| Compound | Symmetry | System | Method | Remark | Result |
|---|---|---|---|---|---|
| LaBi11W4Te4O42 | P1 | neutral O vacancy, O-rich | ML-r2SCAN+U | - | formation energy 1.45 eV |
| Na3Ga3Bi3Te3Se7 | P1 | - | ML-r2SCAN+rVV10 | - | hole effective mass 2.21 m₀ |
| CdZn3P4O14 | P321 | neutral O vacancy, O-rich regime | ML-r²SCAN | - | formation energy 4.33 eV |
| Cs8AlO4 | Ibam | - | ML-r²SCAN | - | enthalpy of formation -1.42 eV per atom |
| barium nitridoborate | P212121 | - | ML-r²SCAN | - | G-modulus 21.6 GPa |
| La2HgTe | P4/mmm | La migration by the interstitial mechanism, path: the easiest | ML-r2SCAN+rVV10 on a learned potential's paths | - | activation energy for migration 0.40 eV |
| LaMg(110)/Ti9Se2(010) interface | - | - | ML-r2SCAN+rVV10 | this method failed a lab check | work of separation W_sep 1.91 J m⁻² |
| amorphous Hf68Cr25Al7 oxide | - | - | ML-r2SCAN+rVV10 | a learned potential made the glass | density 7.80 g/cm^3 |